Output of a DFT surrogate (not first-principles results)

amorphous Ge–Al–O–N (24.5 at.% Ge, 15 at.% Al, 38.1 at.% O and 22.4 at.% N) by ML-DFT-r2SCAN (remark: a learned potential made the glass) → estimated E_g (with band tails) 2.80 eV
amorphous Al77Ta17Si6 oxide by ML-DFT-r2SCAN (remark: a learned potential made the glass) → estimated E_g (with band tails) 3.96 eV
amorphous Si90Al10 oxynitride with 22% N by ML-DFT-HSE06 (remark: a learned potential made the glass) → estimated E_g (with band tails) 5.01 eV
amorphous Ru49Ta34Si17 oxide by ML-DFT-HSE06 (remark: a learned potential made the glass) → estimated E_g (with band tails) 3.78 eV
amorphous Si–Y–Mg–La–O (13.6 at.% Si, 10.5 at.% Y, 8.2 at.% Mg, 6.6 at.% La and 61.1 at.% O) by ML-DFT-HSE06 (remark: a learned potential made the glass) → estimated E_g (with band tails) 5.52 eV
amorphous Si–Al–Ta–Sc–O–N (18.1 at.% Si, 10.3 at.% Al, 4.3 at.% Ta, 2.8 at.% Sc, 60.7 at.% O and 3.9 at.% N) by ML-DFT-HSE06 (remark: a learned potential made the glass) → estimated E_g (with band tails) 4.70 eV
amorphous Si–Al–O–N (19.9 at.% Si, 16.9 at.% Al, 59.4 at.% O and 3.8 at.% N) by ML-DFT-r2SCAN (remark: a learned potential made the glass) → estimated E_g (with band tails) 4.02 eV
amorphous GeTeS (atomic ratio Ge:Te:S = 13:23:64) by ML-r2SCAN+D3 (remark: a learned potential made the glass) → estimated E_g excluding tail states 1.64 eV
amorphous Mg–Si–O–N (22.9 at.% Mg, 20.3 at.% Si, 43.8 at.% O and 13.1 at.% N) by ML-DFT-r2SCAN (remark: a learned potential made the glass) → estimated E_g (with band tails) 3.32 eV
amorphous Mg–Si–O–N (25.2 at.% Mg, 19.8 at.% Si, 35.2 at.% O and 19.8 at.% N) by ML-DFT-HSE06 (remark: a learned potential made the glass) → estimated E_g (with band tails) 3.96 eV
amorphous Si47Sr41Ta12 oxynitride with 29% N by ML-DFT-r2SCAN (remark: a learned potential made the glass) → estimated E_g (with band tails) 3.06 eV
amorphous GeSiTeSe (atomic ratio Ge:Si:Te:Se = 17:15:50:18) by ML-r2SCAN+D3 (remark: a learned potential made the glass) → estimated E_g excluding tail states 1.19 eV
amorphous Ta37La32Si22Mg9 oxide by ML-DFT-r2SCAN (remark: a learned potential made the glass) → estimated E_g (with band tails) 4.08 eV
amorphous Al–La–Ta–O–N (29.6 at.% Al, 6.1 at.% La, 4.9 at.% Ta, 47 at.% O and 12.5 at.% N) by ML-DFT-r2SCAN (remark: a learned potential made the glass) → estimated E_g (with band tails) 3.14 eV
amorphous S18Si10Ge36Te36 by ML-DFT-HSE06 (remark: a learned potential made the glass) → estimated E_g excluding tail states 1.57 eV
amorphous SbTeSe (atomic ratio Sb:Te:Se = 8:14:78) by ML-r2SCAN+D3 (remark: a learned potential made the glass) → estimated E_g excluding tail states 1.18 eV
amorphous Ta42Si42Y8Ti8 oxide by ML-DFT-r2SCAN (remark: a learned potential made the glass) → estimated E_g (with band tails) 3.56 eV
amorphous Sb70La30 oxynitride with 36% N by ML-DFT-HSE06 (remark: a learned potential made the glass) → estimated E_g (with band tails) 2.90 eV
amorphous AsS (atomic ratio As:S = 56:44) by ML-r2SCAN+D3 (remark: a learned potential made the glass) → estimated E_g excluding tail states 1.80 eV
amorphous Ga–Y–Si–Ti–O (19.8 at.% Ga, 12.8 at.% Y, 4.3 at.% Si, 1.9 at.% Ti and 61.2 at.% O) by ML-DFT-r2SCAN (remark: a learned potential made the glass) → estimated E_g (with band tails) 3.67 eV
amorphous Al60Sc22Ta14Sb4 oxide by ML-DFT-HSE06 (remark: a learned potential made the glass) → estimated E_g (with band tails) 5.08 eV
amorphous Si–Ti–Al–O (27.9 at.% Si, 3.7 at.% Ti, 2 at.% Al and 66.3 at.% O) by ML-DFT-r2SCAN (remark: a learned potential made the glass) → estimated E_g (with band tails) 3.62 eV
amorphous As55Ge9Se36 by ML-DFT-HSE06 (remark: a learned potential made the glass) → estimated E_g excluding tail states 1.92 eV
amorphous Sb22Ga20Te39S19 by ML-DFT-HSE06 (remark: a learned potential made the glass) → estimated E_g excluding tail states 1.64 eV
amorphous As19Ge12Si7Se40Te22 by ML-DFT-HSE06 (remark: a learned potential made the glass) → estimated E_g excluding tail states 1.90 eV
amorphous Si–Y–O–N (28.4 at.% Si, 7.1 at.% Y, 58.7 at.% O and 5.8 at.% N) by ML-DFT-r2SCAN (remark: a learned potential made the glass) → estimated E_g (with band tails) 4.07 eV
amorphous Si–Mg–Ti–O–N (31.4 at.% Si, 3.4 at.% Mg, 3 at.% Ti, 41.6 at.% O and 20.5 at.% N) by ML-DFT-r2SCAN (remark: a learned potential made the glass) → estimated E_g (with band tails) 2.12 eV
amorphous Ge–Sr–O (26.7 at.% Ge, 9.9 at.% Sr and 63.4 at.% O) by ML-DFT-r2SCAN (remark: a learned potential made the glass) → estimated E_g (with band tails) 3.52 eV
amorphous Si–Y–Ti–O (21.8 at.% Si, 10.9 at.% Y, 2.5 at.% Ti and 64.9 at.% O) by ML-DFT-r2SCAN (remark: a learned potential made the glass) → estimated E_g (with band tails) 3.56 eV
amorphous GeSbSeS (atomic ratio Ge:Sb:Se:S = 22:28:44:6) by ML-r2SCAN+D3 (remark: a learned potential made the glass) → estimated E_g excluding tail states 1.36 eV
amorphous GeAsSe (atomic ratio Ge:As:Se = 9:42:49) by ML-DFT-HSE06 (remark: a learned potential made the glass) → estimated E_g excluding tail states 2.11 eV
amorphous AsS3 by ML-r2SCAN+D3 (remark: a learned potential made the glass) → estimated E_g excluding tail states 2.18 eV